Estimates for ideal, clean interfaces

{"formula": "film of NbSe3(001) on InSe(0001) (P63/mmc)", "xc": "ML-predicted r²SCAN+rVV10", "remark": "this method failed a lab check: work of separation", "interface separation energy [J m⁻²]": 0.27}
{"formula": "film of LuRh2(100) on NbGa3(001)", "xc": "ML-predicted r²SCAN+rVV10", "interface separation energy [J m⁻²]": 3.94}
{"formula": "film of Th(111) on V3S(101)", "xc": "ML-predicted r²SCAN+rVV10", "interface separation energy [J m⁻²]": 2.84}
{"formula": "Pnma Cr3C2(001) on Fm-3m Pt(110)", "xc": "ML-predicted r²SCAN+rVV10", "interface separation energy [J m⁻²]": 5.11}
{"formula": "I4/mmm Ba2ZrS4(110) on F-43m ZnS(110)", "xc": "ML-predicted r²SCAN+rVV10", "interface separation energy [J m⁻²]": 0.48}
{"formula": "film of PtAs2(100) on NaBr(100)", "xc": "ML-predicted r²SCAN+rVV10", "interface separation energy [J m⁻²]": 0.31}
{"formula": "film of Sr2Nb5O9(001) on AuSn4(010)", "xc": "ML-predicted r²SCAN+rVV10", "interface separation energy [J m⁻²]": 0.95}
{"formula": "P6/mmm MgB2(10-10) on P42/mnm MnF2(101)", "xc": "ML-predicted r²SCAN+rVV10", "remark": "this method failed a lab check: work of separation", "interface separation energy [J m⁻²]": 1.57}
{"formula": "film of ScPt(111) on PtAl(111)", "xc": "ML-predicted r²SCAN+rVV10", "interface separation energy [J m⁻²]": 3.42}
{"formula": "I4/mmm TaNi2(001) on F-43m GaN(100)", "xc": "ML-predicted r²SCAN+rVV10", "remark": "this method failed a lab check: work of separation", "interface separation energy [J m⁻²]": 5.74}
{"formula": "Ti(0001) on SiC(10−10) (4H structure)", "xc": "ML-predicted r²SCAN+rVV10", "remark": "this method failed its lab check", "work of interfacial separation per unit area [J m⁻²]": 4.33}
{"formula": "film of K2PtCl4(201) on LiCl(100)", "xc": "ML-predicted r²SCAN+rVV10", "interface separation energy [J m⁻²]": 0.24}
{"formula": "film of Y2BiO2(103) on TaN(10-10) (P-6m2)", "xc": "ML-predicted r²SCAN+rVV10", "interface separation energy [J m⁻²]": 1.33}
{"formula": "film of TiC(100) on ScPdSb(110)", "xc": "ML-predicted r²SCAN+rVV10", "remark": "this method failed a lab check: work of separation", "interface separation energy [J m⁻²]": 1.68}
{"formula": "Pnma Ni3B(010) on Cmcm Zr3AlN(010)", "xc": "ML-predicted r²SCAN+rVV10", "interface separation energy [J m⁻²]": 5.39}
{"formula": "film of FeSn(0001) on Tm(10-10)", "xc": "ML-predicted r²SCAN+rVV10", "interface separation energy [J m⁻²]": 3.02}
{"formula": "film of ZrTe(10-11) on TiO2(101) (I41/amd)", "xc": "ML-predicted r²SCAN+rVV10", "remark": "this method failed a lab check: work of separation", "interface separation energy [J m⁻²]": 2.38}
{"formula": "I41/amd Mo2N(001) on P63/mmc Cd(10-11)", "xc": "ML-predicted r²SCAN+rVV10", "interface separation energy [J m⁻²]": 2.19}
{"formula": "film of Cu(111) on Ta2Si(112)", "xc": "ML-predicted r²SCAN+rVV10", "interface separation energy [J m⁻²]": 3.68}
{"formula": "Au(111) on NaCl(001) (rock salt structure)", "xc": "ML-predicted r²SCAN+rVV10", "remark": "this method failed a lab check: a work of adhesion's change between two substrates", "work of interfacial separation per unit area [J m⁻²]": 0.41}
{"formula": "film of Ni(100) on Bi4Te3(01-15)", "xc": "ML-predicted r²SCAN+rVV10", "remark": "this method failed a lab check: work of separation", "interface separation energy [J m⁻²]": 2.42}
{"formula": "P63mc GaN(0001)A on P-3m1 ZrS2(0001)", "xc": "ML-predicted r²SCAN+rVV10", "interface separation energy [J m⁻²]": 1.4}
{"formula": "film of NbAu2(11-20) on ScAlN2(010) [wurtzite (10-10)]", "xc": "ML-predicted r²SCAN+rVV10", "remark": "this method failed a lab check: work of separation", "interface separation energy [J m⁻²]": 2.38}
{"formula": "Re(0001) coating on ZrSi(111)", "xc": "ML-predicted r²SCAN+rVV10", "remark": "this method has passed no lab check, and failed one on pairs that react", "work of interfacial separation per unit area [J m⁻²]": 3.82}